Estimates, from a fitted model

# ML-estimated enthalpy of formation [eV/atom]; ML-estimated mean atomic volume [Å³ per atom]; ML-estimated thermal conductivity k [W/(cm K)]
InFe: 0.02 17.5 0.10
MgGe2 (space group No. 14): -0.14 21 0.073
Rh2PrGa: -0.77 18.2 0.16
Sm2Sb4Se4S5: -0.9 25 0.008
chromium disulfide: -0.76 16.6 0.13
Bi2Se2O (space group No. 129): -0.66 24 0.011
SrVW6O12: -2.1 11.7 0.039
OCu5: -0.26 12.0 0.30
ClBr: -0.12 31 0.012
Mg5Ge2: -0.30 21 0.062
Cs2ZnF4: -2.9 20 0.010
Zr5Ga3: -0.59 20 0.052
HfAg: -0.13 19.3 0.43
Rb4Ge5F24: -2.8 15.5 0.017
LuMn2 (space group No. 227): -0.14 16.8 0.061
Ca3B2Sb4: -0.52 26 0.033
indium(III) chloride: -1.4 27 0.017
YPd: -0.9 22 0.48
AlRu2: -0.31 13.7 0.20
CoOF: -1.6 10.5 0.10
lithium gallium hydride: -0.14 12.0 0.034
ErZrAl3SiC3: -0.61 13.7 0.15
NaPLi2: -0.69 17.2 0.041
BaAl3: -0.27 25 0.16